Within ML-DFT (r2SCAN), Sr2InVO6 (Fm-3m, No. 225) is found to have a vibrational free energy F_vib at T = 1000 K of -272 meV/atom.
Within ML-r2SCAN+rVV10, Cd2MnS3 (Cm, No. 8) is found to have a vibrational free energy F_vib at T = 1000 K of -402 meV/atom.
Within ML-DFT (r2SCAN), Hf3Pt3Y4 (I-43d, No. 220) is found to have a vibrational free energy F_vib at T = 1000 K of -500 meV/atom.
Ba2CaSnSe4 (P2/m) was studied in ML-r2SCAN+rVV10, where its vibrational free energy F_vib at T = 1000 K equals -508 meV/atom.
Within ML-DFT (r2SCAN), ErCrS3 (Pnma, No. 62) is found to have a vibrational free energy F_vib at T = 1000 K of -329 meV/atom.
Within ML-DFT (r2SCAN), Nb10Ni6C (P-31m, No. 162) is found to have a vibrational free energy F_vib at T = 1000 K of -353 meV/atom.
Ag2InAlSe4 (I-4) was studied in ML-r2SCAN+rVV10, where its vibrational free energy F_vib at T = 1000 K equals -473 meV/atom.
Within ML-r2SCAN+rVV10, ScGaO3 (Pnma, No. 62) is found to have a vibrational free energy F_vib at T = 1000 K of -189 meV/atom.
Within ML-DFT (r2SCAN), Li3CaMnC3 (R-3) is found to have a vibrational free energy F_vib at T = 1000 K of -177 meV/atom.
Within ML-DFT (r2SCAN), KMgReO6 (I-43m, No. 217) is found to have a vibrational free energy F_vib at T = 1000 K of -247 meV/atom.
Within ML-r2SCAN+rVV10, Hg(O2)F (C2221, No. 20) is found to have a vibrational free energy F_vib at T = 1000 K of -362 meV/atom.
Within ML-r2SCAN+rVV10, TiTe4 (P4/mcc, No. 124) is found to have a vibrational free energy F_vib at T = 1000 K of -480 meV/atom.
Ti4In23 (P4/nmm) was studied in ML-DFT (r2SCAN), where its vibrational free energy F_vib at T = 1000 K equals -519 meV/atom.
Ca3YS4 (P6/mmm, No. 191) was studied in ML-DFT (r2SCAN), where its vibrational free energy F_vib at T = 1000 K equals -338 meV/atom.
Within ML-DFT (r2SCAN), Tb2ScInS6 (R3, No. 146) is found to have a vibrational free energy F_vib at T = 1000 K of -375 meV/atom.
Pu3CuSnS7 (P63, No. 173) was studied in ML-DFT (r2SCAN), where its vibrational free energy F_vib at T = 1000 K equals -403 meV/atom.
Within ML-DFT (r2SCAN), CaGe(SeO4)3 (R3c) is found to have a vibrational free energy F_vib at T = 1000 K of -201 meV/atom.
MgZnSn2Sb4 (I-4, No. 82) was studied in ML-r2SCAN+rVV10, where its vibrational free energy F_vib at T = 1000 K equals -472 meV/atom.
Within ML-DFT (r2SCAN), La3Ce2Er5O15 (P1, No. 1) is found to have a vibrational free energy F_vib at T = 1000 K of -283 meV/atom.
SrAlSi (P-6m2, No. 187) was studied in ML-DFT (r2SCAN), where its vibrational free energy F_vib at T = 1000 K equals -368 meV/atom.
AcB5O9 (Amm2, No. 38) was studied in ML-DFT (r2SCAN), where its vibrational free energy F_vib at T = 1000 K equals -66 meV/atom.
Ti2RuIr2Si2 (I-42d, No. 122) was studied in ML-DFT (r2SCAN), where its vibrational free energy F_vib at T = 1000 K equals -303 meV/atom.
Ta3In (Pm-3n, No. 223) was studied in ML-DFT (r2SCAN), where its vibrational free energy F_vib at T = 1000 K equals -469 meV/atom.
V5AlSb3 (P63/mcm, No. 193) was studied in ML-DFT (r2SCAN), where its vibrational free energy F_vib at T = 1000 K equals -348 meV/atom.
Within ML-DFT (r2SCAN), Mg3Co4Ge4 (I-43m, No. 217) is found to have a vibrational free energy F_vib at T = 1000 K of -349 meV/atom.
Within ML-DFT (r2SCAN), Ta3Se4 (P63/m, No. 176) is found to have a vibrational free energy F_vib at T = 1000 K of -399 meV/atom.
BaAu2F8 (P21/c, No. 14) was studied in ML-DFT (r2SCAN), where its vibrational free energy F_vib at T = 1000 K equals -345 meV/atom.
NiLiSb2 (P-3m1, No. 164) was studied in ML-DFT (r2SCAN), where its vibrational free energy F_vib at T = 1000 K equals -409 meV/atom.
CoSnTa2O8 (Cmcm, No. 63) was studied in ML-r2SCAN+U, where its vibrational free energy F_vib at T = 1000 K equals -212 meV/atom.
Rb4ReTcH18 (Cmcm, No. 63) was studied in ML-DFT (r2SCAN), where its vibrational free energy F_vib at T = 1000 K equals -58 meV/atom.
SnGeS3 (C2/m, No. 12) was studied in ML-DFT (r2SCAN), where its vibrational free energy F_vib at T = 1000 K equals -387 meV/atom.
AgO3 (P21/c) was studied in ML-DFT (r2SCAN), where its vibrational free energy F_vib at T = 1000 K equals -288 meV/atom.